ML estimates for real and hypothetical materials.

formula & symmetry & theory & ħω_p [eV] \\
\hline
tetragonal Ga3CuY4 & P4/mmm & ML-r2SCAN & 3.3 \\